Wherever a method is named below, the value is a machine-learned estimate of what it would give, not a calculation or measurement. Some random noise has been added.

For the best-site segregation energy of an extra chlorine atom between lattice sites at the interface between niobium-germanium and silicon (111) (remark: an idealized interface), ML-predicted DFT-r2SCAN yields -2.32 eV.
Question: For the iron (110)/delafossite-structured PdCoO₂ (011̄2) boundary decorated with 3.5e14 phosphorus atoms per square centimetre (remark: this method has passed no lab check, and failed one on pairs that react), what is the film-substrate work of separation (including relaxation, with the impurity remaining on the surface where it is more stable) in ML-predicted r2SCAN+rVV10? Answer: about 2.4 J/m^2.
Based on ML-predicted DFT-HSE06, the E_bind for neutral defects (positive = bound) for P on Al's site next to interstitial Na in wurtzite AlN (P63mc) is estimated at 1.0 eV.
We report the ML-predicted DFT-HSE06 interstitial-to-cluster binding energy for the complex formed when chromium at an interstitial site joins the SV cluster in diamond-cubic Ge (Fd-3m) (remark: all defects neutral) as about 3.2 eV.
At the ML-predicted DFT-HSE06 level, the total association energy (energy released when the vacancy and all dopants come together, all species neutral) for a cluster of one Zn and one As substituted next to a vacancy in diamond cubic silicon (Fd-3m) is 3.6 eV.
For reference, the ML-predicted r2SCAN+rVV10 interfacial work of separation for tin (100) on Ga-terminated 211 MAX-structured Ti₂GaC (0001) with 14.4 atoms/nm² of fluorine where the two meet (remark: this method has passed no lab check, and failed one on pairs that react) is 0.9 J/m^2.
The short answer is that the ML-predicted DFT-HSE06 binding energy (positive means attraction) for neutral pair from neutral constituents for the P_Sb-Sn_Ga complex in gallium antimonide-I is about 0.3 eV.
ML-predicted DFT-r2SCAN predicts the minimum segregation energy (interface minus semiconductor interior, at the most favourable site) for the amorphous hafnium titanate/silicon (001) heterointerface hosting the Fe_i defect (remark: an idealized interface; a learned potential made the glass) to be -0.4 eV.
If ML-predicted DFT-r2SCAN is used for an interstitial cobalt atom at the interface between niobium digermanide and silicon (001) (remark: an idealized interface), the resulting interface segregation energy (lowest-energy interface site minus semiconductor bulk site) is -1.55 eV.
Based on ML-predicted DFT-r2SCAN, the relaxed work of separation for iridium (001) bonded to scheelite-structured YLF (112) with fluorine at a dose of 1.3e15 cm^-2 in between (remark: not checked against measurements) is estimated at 0.24 J/m^2.
For the binding energy of the complex (energy cost of separating the pair) for neutral defects of a Li–vacancy defect pair (Li_Ga–Vac_As) in CuAu-I ordered InGaAs2 (P-4m2, ordered alloy), ML-predicted DFT-HSE06 yields 2.2 eV.
For the Sc–Sb complex (Sc_{La}–Sb_{O}) in hexagonal lanthanum oxide (P-3m1), we find the ML-predicted DFT-HSE06 pairing energy (positive = bound) for neutral pair from neutral constituents to be 0.9 eV.
The work of separation after relaxation that ML-predicted r2SCAN+rVV10 assigns to an overlayer of indium (101) on Ta-terminated ε-Fe2N-structured ditantalum nitride (0001) with 8.3 atoms of zirconium per square nanometre at the buried interface (remark: this method has passed no lab check, and failed one on pairs that react) is 2.90 J/m^2.
